Properties predicted by machine learning for real and hypothetical materials (not first-principles results):

Calculations on non-crystalline 56TiO$_2$·23ZrO$_2$·21SiO$_2$ with ML-r²SCAN+rVV10 (remark: a learned potential made the glass) yield a formation energy of -3.30 eV/atom. Calculations on Gd3IrO6 (space group R-3) with ML-r2SCAN meta-GGA yield a static permittivity of 14.4. Calculations on the Fe$_3$Si/ZnO(0001) interface with ML-r2SCAN meta-GGA yield an interface energy of 1.55 J/m². With ML-r2SCAN meta-GGA, we obtain for the (110) surface of Ti8OCl3 (space group C2/m) a work function of 3.60 eV. With ML-r²SCAN+rVV10, we obtain for a dilute Cr solute in hexagonal aluminum (space group P6$_3$/mmc) a heat of solution from its element of -0.20 eV. Calculations on KCr(SO4)2 (space group P-3) with ML-HSE06 hybrid DFT yield an electronic permittivity of 2.63. With ML-r2SCAN meta-GGA, we obtain for the cubic NiNb$_3$ (210) surface (space group Fm-3m) a work function of 3.97 eV. Calculations on monoclinic BaZnCrF$_7$ (space group P2$_1$/c) with ML-r²SCAN+U yield a predicted band gap of 4.00 eV. With ML-r²SCAN+rVV10, we obtain for bilayer NbFeTe4 (remark: this method failed a lab check) a work of separation of 0.365 J/m². Calculations on monoclinic Zn$_3$Al (space group C2/m) with ML-r2SCAN meta-GGA yield a predicted band gap of 0.00 eV. With ML-r2SCAN meta-GGA, we obtain for Ca6Y3Sc3Ag2S16 (space group Iba2) a bulk modulus of 66 GPa. Calculations on the VNi$_2$Ga/BP(001) interface with ML-r2SCAN meta-GGA yield an interface energy of 1.08 J/m². With ML-HSE06 + SOC, we obtain for the interface of Sn with Ge$_{0.53125}$Si$_{0.46875}$, strained to Si$_{0.5}$Ge$_{0.5}$ (001) (remark: this method failed a lab check) a hole barrier from the first layer into the second of 0.60 eV. Calculations on the (013) surface of NaTaWO6 (space group Ima2) with ML-r2SCAN meta-GGA yield a surface energy of 0.97 J/m2. With ML-r²SCAN+rVV10 with HSE06 band edges, we obtain for the Ca$_4$Bi$_2$O(001)/PbTe(111) heterointerface a valence offset (film less substrate) of 0.77 eV. Calculations on a film of TaAs(001) on TlBiS$_2$(0001) with ML-r²SCAN+rVV10 with HSE06 band edges (remark: this method failed a lab check) yield an electron barrier of -0.39 eV. With ML-r2SCAN meta-GGA, we obtain for triclinic Lu$_3$AgO$_6$ (space group P-1) a hole mass of 1.95 m_e. Calculations on the S$_{\mathrm{Cl}}$ defect in monoclinic ordered Cs$_3$CdBr$_{1.5}$Cl$_{3.5}$ (space group Pm) with an ML model of the study of a defect (r²SCAN+rVV10, against HSE06's band edges, with one trapped carrier's self-interaction removed) (remark: further charges may be stable) yield a defect's formation energy in mid-gap, under the growth that favours it of 1.00 eV. With ML-r²SCAN+rVV10 with HSE06 band edges, we obtain for Cd(0001) on Al2SiO5(101) (andalusite structure) an electron barrier of 2.43 eV. Calculations on cubic Cr$_5$Fe$_3$Ge$_4$Rh$_6$ (space group Fm-3m) with ML-r2SCAN meta-GGA yield a shear modulus of 72 GPa. Calculations on amorphous B39Al27Zr20Mg14 oxynitride with 8% N with ML-r²SCAN+rVV10 (remark: a learned potential made the glass) yield a Young's modulus of 103 GPa. Calculations on the V$_{\mathrm{Sc}}^{×}$ defect in triclinic Sc$_2$Ni$_3$P$_4$ (space group P-1) (Sc-rich chemical potentials) with ML-r2SCAN meta-GGA yield a defect formation energy of 3.89 eV. Calculations on trigonal Zn$_{20}$Cr$_6$ON$_{24}$Te (space group P3) with ML-r2SCAN meta-GGA yield a shear modulus of 60 GPa. Calculations on the Mn$_{\mathrm{Ge}}$ defect in tetragonal germania (space group P4$_2$/mnm) with ML-HSE06 hybrid DFT (remark: further charges may be stable) yield a transition level above valence band (0/-1) of 2.83 eV.